- zirconium tantalum indium nitride Zr3Ta2In2N5 in P3m1, trigonal, (0001) facet: ML-r²SCAN specific surface energy 0.65 J m-2
- Na3ZrNp12CrSbO42 in P42nm, (100) surface: ML-r²SCAN specific surface energy 0.71 J m-2